Predictions of a model fitted to DFT for known or invented materials

- Mg2HgO3 in P-1, diffusion of interstitial Mg, ion charge: 2, path: the easiest: ML-r2SCAN+rVV10 on a learned potential's paths migration energy ΔEm 0.8 eV
- AgZnAlSe3 in Cm, diffusion of interstitial Ag, ion charge: 1, path: the easiest: ML-r2SCAN+rVV10 on a learned potential's paths migration energy ΔEm 0.1 eV
- Al2SbTe in P-3m1, Te migration by the vacancy mechanism, charge: 2, path: the easiest: ML-r2SCAN on a learned potential's paths migration energy ΔEm 1.5 eV
- Ga3ScP4 in I-42m, diffusion of interstitial Sc, ion charge: 3, path: the easiest: ML-HSE06 on a learned potential's paths migration energy ΔEm 1.1 eV
- BiTaO4 in P2/c, V_Bi migration, ion charge: 3, path: the easiest: ML-r2SCAN on a learned potential's paths migration energy ΔEm 2.3 eV
- Sc2Te2Se in P63/mmc, Sc migration by the vacancy mechanism, charge: 1, path: the easiest: ML-r2SCAN+rVV10 on a learned potential's paths migration energy ΔEm 1.2 eV
- Ba3TiO5 in P4/ncc, V_Ti migration, ion charge: 2, path: the easiest: ML-r2SCAN on a learned potential's paths migration energy ΔEm 2.3 eV
- CsTiWO4(AsO4) in P3, V_O migration, ion charge: -2, path: the easiest: ML-HSE06 on a learned potential's paths migration energy ΔEm 0.8 eV